| compound | symmetry | functional | predicted band gap [eV] |
|---|---|---|---|
| HfTiAl | P-3m1 | ML-DFT (PBEsol) | 0.00 |